Machine-learning estimates, not calculations

CsCl-type HoRh (110)/orthorhombic perovskite GdGaO3 (110) interface | ML-predicted r2SCAN+rVV10 (remark: this method failed a lab check: work of separation) | ideal work of separation: 2.2 J m⁻²